{"formula": "CdCaMg2Se4(102) surface", "sg": "I-42m", "xc": "an ML model of the study of adsorption in HSE06 (starting from r2SCAN's structures)", "adsorption energy E_ads of CO calculated with the HSE06 hybrid functional [eV]": -0.4}
{"formula": "Fe4Ti3Hf(10-14) surface", "sg": "R-3m", "xc": "an ML model of the study of adsorption in HSE06 (starting from r2SCAN's structures)", "adsorption energy E_ads of CO calculated with the HSE06 hybrid functional [eV]": -2.9}
{"formula": "Li5AsO5(010) surface", "sg": "C2/m", "xc": "ML-r2SCAN", "r²SCAN adsorption energy of H2O [eV]": -0.9}
{"formula": "Ga2Pd3Y(10-12) surface", "sg": "P-3m1", "xc": "ML-r2SCAN", "ΔE_H* (r2SCAN) [eV]": -0.5}
{"formula": "SnNi3Sr6(20-1) surface", "sg": "P21/m", "xc": "ML-r2SCAN", "r²SCAN adsorption energy of CH3 [eV]": 0.0}
{"formula": "Al2In2Mg7(110) surface", "sg": "C2/m", "xc": "ML-RPBE", "Ead of H using RPBE [eV]": 0.0}
{"formula": "LiMo2S2(112) surface", "sg": "Immm", "xc": "an ML model of the study of adsorption in HSE06+D4 (starting from r2SCAN's structures)", "ΔE_ads of H (HSE06-D4) [eV]": -0.4}
{"formula": "ZnIrLa(101) surface", "sg": "Pnma", "xc": "an ML model of the study of adsorption in HSE06+D4 (starting from r2SCAN's structures)", "ΔE_ads of H (HSE06-D4) [eV]": -0.8}
{"formula": "Ir3Fe9B4(011) surface", "sg": "Pm", "xc": "an ML model of the study of adsorption in HSE06+D4 (starting from r2SCAN+rVV10's structures)", "adsorption energy E_ads of CO calculated using HSE06 with the D4 dispersion correction [eV]": -2.2}
{"formula": "Mn5Si3(11-24) surface", "sg": "P63/mcm", "xc": "ML-r2SCAN", "ΔE_H* (r2SCAN) [eV]": -0.7}
{"formula": "GaAg8(301) surface", "sg": "I4/mmm", "xc": "ML-r2SCAN", "r²SCAN adsorption energy of H2O [eV]": -0.2}
{"formula": "Bi3PdBa2(100) surface", "sg": "Pmm2", "xc": "ML-RPBE", "Ead of H using RPBE [eV]": 0.1}
{"formula": "AgCuMg2Ge2(001) surface", "sg": "P21/m", "xc": "ML-RPBE", "Ead of H using RPBE [eV]": 0.1}
{"formula": "ZnCu3O4(221) surface", "sg": "P42/mmc", "xc": "an ML model of the study of adsorption in HSE06+D4 (starting from r2SCAN+rVV10's structures)", "ΔE_ads of S (HSE06-D4) [eV]": -0.2}
{"formula": "Au7Ir14Ga5Zr7Ba4(001) surface", "sg": "P21/m", "xc": "ML-RPBE", "Ead of H using RPBE [eV]": -0.1}
{"formula": "Zr3ThGe2N2", "sg": "R-3m", "case": "(01-18) surface", "xc": "ML-RPBE", "Ead of O using RPBE [eV]": -1.9}